Surrogate-model predictions

Crystal & Space group & System & Functional & Remark & Result \\
\hline
h-BN & P63/mmc & 1NN complex of the F_N substitutional defect with substitutional Ca on the B site & ML-HSE06 & shallow levels aren't counted & 0/-1 thermodynamic level (from VBM) 4.17 eV \\
monoclinic HfO2 & - & vacant Hf site beside Ba in place of one Hf atom & ML-HSE06 & - & binding energy with pair and constituents neutral 2.66 eV \\
monoclinic ZrO2 & - & complex of an Al atom occupying a Zr site and a Si_Zr substitution & surrogate HSE06 & - & binding energy (positive if they attract) (Fermi level at the conduction band's bottom) 0.14 eV \\
zinc-blende InP & - & +2 state of interstitially diffusing Ba & ML-predicted r2SCAN & - & diffusion barrier 1.3 eV \\
rock-salt MgO & - & Ga on O's site next to Hf on Mg's site & ML-HSE06 & - & stabilization energy of the pair in Ga_O(+5) + Hf_Mg(+2) → Ga_O–Hf_Mg(+7) -2.82 eV \\
α-Al2O3 & - & substitutional Nb on the Al site in the first coordination shell of substitutional Mo on the Al site & ML-predicted HSE06 & shallow levels aren't counted & (+2/+1) level measured from the valence band maximum 3.72 eV \\
CaF2 & Fm-3m & arsenic migration by the interstitial mechanism, fluorite-type, charge +3 & estimated r2SCAN & - & hopping barrier for long-range diffusion 1.95 eV \\
wurtzite GaN & - & complex of Ca on the Ga site and a Ni interstitial & ML-HSE06 & - & energy gain upon Ca_Ga(-1) + Ni_i(0) → Ca_Ga–Ni_i(-1) 0.33 eV \\
diamond-cubic Ge & Fd-3m & As atom occupying a Ge site next to a N interstitial & ML-HSE06 & - & binding energy associated with As_Ge(+1) + N_i(-1) → As_Ge–N_i(0) 0.71 eV \\
4H-SiC & - & 1NN complex of Ge at a site normally held by Si with one Pt atom in place of a host C atom & ML-predicted HSE06 & shallow levels aren't counted & ε(+3/+2) − E_V 0.12 eV \\
rutile TiO2 & P42/mnm & Ti interstitial with La substituting for Ti as its nearest neighbour & ML-predicted HSE06 & - & binding energy of the +2 complex 0.36 eV \\
alpha-quartz SiO2 & - & P on Si's site next to interstitial C & surrogate HSE06 & - & binding energy (positive if they attract) (P_Si(+1) + C_i(-1) → P_Si–C_i(0)) 2.3 eV \\